At the ML-r2SCAN+rVV10 level, ordered Ba2CaAs0.5P1.5 (C2/c) shows a mean electron effective mass of 0.69 m_e.